ML estimates for known or invented materials (not simulated directly):

Calculations on Ca4Ti9Si2Rh8 [C2/m] with ML-r2SCAN meta-GGA yield an ε_2 at 5 eV excluding the intraband (Drude) term of 8.9.
With ML-r2SCAN meta-GGA, we obtain for Mg5 Pt6 Sc1 [Immm, no. 71] an ε_2 at 5 eV excluding the intraband (Drude) term of 6.35.
With ML-r2SCAN meta-GGA, we obtain for Au1 Cr1 N1 Sc2 [P4/mmm, no. 123] an ε_2 at 5 eV excluding the intraband (Drude) term of 7.56.
With ML-r2SCAN meta-GGA, we obtain for Au1 Ca2 Pt1 [Fm-3m, no. 225] an ε_2 at 5 eV excluding the intraband (Drude) term of 4.74.
Calculations on Ca1 Cu2 Ge4 La1 [Amm2, no. 38] with ML-r2SCAN meta-GGA yield an ε_2 at 5 eV excluding the intraband (Drude) term of 8.49.
With ML-r2SCAN meta-GGA, we obtain for Ga5 Sc1 Ti1 [P4/mmm, no. 123] an ε_2 at 5 eV excluding the intraband (Drude) term of 10.9.
With ML-r2SCAN meta-GGA, we obtain for Mg1 Sr2 Ti8 [P4/mmm, no. 123] an ε_2 at 5 eV excluding the intraband (Drude) term of 4.60.
Calculations on Ru3 Sc4 Si1 [P4/mmm, no. 123] with ML-r2SCAN meta-GGA yield an ε_2 at 5 eV excluding the intraband (Drude) term of 12.0.